Surrogate-model predictions

## HfZrO4 (space group Pc), W atom occupying a Zr site beside Sb in place of one Hf atom, an ordered alloy
estimated HSE06 results
binding energy (positive if they attract) (Fermi level at the host's own trapped hole's level): -0.01 eV

## sinoite (Si2N2O), Mg_Si-H_i complex
ML-estimated HSE06 results
binding energy of the pair in charge state 0: 1.85 eV

## Cu2O (space group Pn-3m), Si migration by the interstitial mechanism, cuprite, charge +4
ML-predicted HSE06 results
migration barrier: 1.3 eV

## HfO2 (space group Pca21), complex of fluorine in place of one oxygen atom and sulfur on the oxygen site
ML-predicted HSE06 results
remark: shallow levels aren't counted
+7/+5 charge-state transition energy above the VBM: 0.74 eV

## β-Ga2O3, complex of one Cl atom in an interstitial position and the Zr_Ga substitutional defect at nearest-neighbour separation
surrogate HSE06 results
binding energy (positive if they attract) (Fermi level at the host's own trapped hole's level): -0.18 eV

## InGaZnO4 (space group P2/m), Si on Ga's site next to Y on In's site, an ordered alloy
estimated HSE06 results
binding energy (positive if they attract) (Si_Ga(+1) + Y_In(0) → Si_Ga–Y_In(+1)): 0.11 eV

## 4H-SiC, Zn_C substitutional defect adjacent to an extra Li atom between lattice sites
ML-HSE06 results
remark: shallow levels aren't counted
0/-1 level relative to the VBM: 1.27 eV

## wurtzite ZnO, nearest-neighbor pair of a Co atom at an interstitial site and a Ti_Zn substitution
estimated HSE06 results
complex binding energy for total charge +4: -1.72 eV

## argutite (GeO2), As on Ge's site next to Fe on Ge's site
ML-estimated HSE06 results
binding energy (positive if they attract) (Fermi level at mid-gap): 0.58 eV

## monoclinic ZrO2, extra K atom between lattice sites immediately neighbouring a single Ge atom replacing Zr
ML-predicted HSE06 results
fixed-charge binding energy for Ge_Zr(0) + K_i(+1) → Ge_Zr–K_i(+1): 0.56 eV

## 3C-GaP, Cr_i defect as a nearest neighbour of Hf on the Ga sublattice
ML-HSE06 results
equilibrium binding energy at mid-gap: 0.08 eV

## silicon, Ta-on-Si substitution and an interstitial Li atom on neighbouring sites
surrogate HSE06 results
binding energy (positive if they attract) (Ta_Si(0) + Li_i(+1) → Ta_Si–Li_i(+1)): 0.2 eV